These calculated values have been blurred a little, so none is exact

{"compound": "zircon-type hafnium(IV) silicate", "system": "fluorine-on-oxygen substitution next to a silicon-on-hafnium antisite", "method": "approximate HSE06 hybrid DFT", "remark": "F_O–Si_Hf(-5) can rearrange into a lower defect; some electrons of F_O–Si_Hf(-5) may be the host's own; F_O–Si_Hf(-5) may not be converged", "transition level ε(-/5-) measured down from the CBM [eV]": -0.03}
{"compound": "4H-carborundum", "space_group": "P6_3mc", "system": "titanium-on-silicon substitution next to a nitrogen interstitial defect", "method": "approximate HSE06 hybrid DFT", "remark": "Ti_Si–N_i can rearrange into a lower defect", "transition level ε(+/0) measured down from the CBM [eV]": 2.49}